- As9S7 (space group P1), (01-1) surface: ML-r2SCAN+rVV10 ionization potential 5.79 eV
- O3 Sr1 V1 (001) (space group Pnma, #62): ML-r²SCAN ionization potential 3.85 eV
- K1 O12 P4 Sm1 (101) (space group P2_1, #4): ML-r²SCAN (remark: 4f levels left out) ionization potential 6.92 eV
- Ac3 Np1 O7 (111) (space group Cmcm, #63): ML-r²SCAN ionization potential 3.99 eV
- Ca1 Fe1 N2 Sr1 (001) (space group P4/nmm, #129): ML-r²SCAN ionization potential 1.65 eV
- F8 In2 Mg3 (20-1) (space group C2/m, #12): ML-r2SCAN+rVV10 ionization potential 5.71 eV
- RbIn5Te8 (space group C2/m), (201) surface: ML-r²SCAN ionization potential 4.91 eV
- Fe4 O24 Sr3 V6 (001) (space group P-1, #2): ML-r2SCAN+U ionization potential 6.59 eV
- Ge1 O6 Sr1 Te1 (2-1-12) (space group P312, #149): ML-r2SCAN+rVV10 ionization potential 6.77 eV
- CsIBr2 (cesium dibromoiodide) (space group Pnma, #62), (010) surface plane: ML-r2SCAN+rVV10 ionization potential 6.15 eV
- Mg2HgCd2Se5 (space group C2), (30-2) surface: ML-r²SCAN ionization potential 6.15 eV
- LaMg8In7O16 (space group C2/m), (24-1) surface: ML-r²SCAN ionization potential 4.22 eV
- Ba1 Cd3 Te4 (111) (space group I-42m, #121): ML-r2SCAN+rVV10 ionization potential 5.14 eV
- ordered Sr0.5Ca0.5WO4 (011) (space group Imm2, #44): ML-r2SCAN+rVV10 ionization potential 6.72 eV
- Be1 Ge2 O5 (010) (space group Pnnm, #58): ML-r2SCAN+rVV10 ionization potential 8.21 eV
- Ge1 Ir1 V1 (331) (space group F-43m, #216): ML-GGA-PBEsol ionization potential 4.45 eV